Machine-learning estimates, not calculations

When Pm-3m RuAl(111) on P-3m1 CaZn2As2(0001) is calculated with surrogate r2SCAN+rVV10 (remark: this method failed a lab check: work of separation), the separation work is 3.5 J m-2.
When Yb3Si5 (10-11) [P-62m] grown on SrCl2 (110) [Fm-3m] is calculated with surrogate r2SCAN+rVV10 (remark: this method failed a lab check: work of separation), the separation work is 0.8 J m-2.
We ran surrogate r2SCAN+rVV10 on DyH2 (111) [Fm-3m] grown on TaNi3 (001) [Pmmn] and found that its separation work is 2.8 J m-2.
We ran surrogate r2SCAN+rVV10 on V3Si (110) [Pm-3n] grown on HfTe2 (0001) [P-3m1] and found that its separation work is 1.8 J m-2.
When C (0001) [P63/mmc] grown on Sb2Te (0001) [P-3m1] is calculated with surrogate r2SCAN+rVV10, the separation work is 0.3 J m-2.
We ran surrogate r2SCAN+rVV10 on Fm-3m TbAs(100) on I-42m Cu2CdGeTe4(001) (remark: this method failed a lab check: work of separation) and found that its separation work is 0.7 J m-2.
We ran surrogate r2SCAN+rVV10 on Co(0001) on MgB-ended MgB2(10−14) (aluminium diboride structure) (remark: this method has passed no lab check, and failed one on pairs that react) and found that its ideal work of separation (W_sep) is 3.2 J m-2.
When Co (111) [Fm-3m] grown on PtIn2 (110) [Fm-3m] is calculated with surrogate r2SCAN+rVV10, the separation work is 2.7 J m-2.